These calculated values have been blurred a little, so none is exact

monoclinic HfO2, nearest-neighbor pair of substitutional Sn on the Hf sublattice and a Sc_Hf substitution
functional: approximate HSE06
binding energy (positive if they attract) (Fermi level at the conduction band's bottom): -0.16 eV

2H-AlN, Ga_Al-V_N complex
functional: approximate HSE06
remark: at or just beyond a band edge in HSE06
transition level above valence band (-2/-3): 5.77 eV

Si-I, Pt on Si's site next to Sb on Si's site
functional: approximate HSE06
binding energy (positive if they attract) (between neutral defects): 0.61 eV

germanium, S on Ge's site next to interstitial O
functional: approximate HSE06
binding energy with the Fermi level at the conduction band's bottom: 0.41 eV

wurtzite ZnO (space group P63mc), Ag_Zn-Mg_Zn pair
functional: approximate HSE06
transition level above valence band (+1/0): 0.19 eV

InGaZnO4 (space group P2/m), complex of Hf at an In site and a Ga vacancy, an ordered alloy
functional: approximate HSE06
remark: Hf_In–v_Ga(+3) can rearrange into a lower defect; the host may rearrange around Hf_In–v_Ga(+3); Hf_In–v_Ga can rearrange into a lower defect; the host may rearrange around v_Ga(0); v_Ga can rearrange into a lower defect
binding energy (positive if they attract) (Fermi level at the valence band's top): 0.91 eV

C (space group Fd-3m), C_i interstitial beside Mg substituting for C
functional: approximate HSE06
complex binding energy, Mg_C(-2) + C_i(0) → Mg_C–C_i(-2): 2.22 eV

zircon-type HfSiO4, nearest-neighbour configuration of the O monovacancy and the V_Hf defect
functional: approximate HSE06
remark: v_Hf–v_O(-4) may not be converged; v_Hf(-4) may not be converged
binding energy (positive if they attract) (v_Hf(-4) + v_O(0) → v_Hf–v_O(-4)): 0.96 eV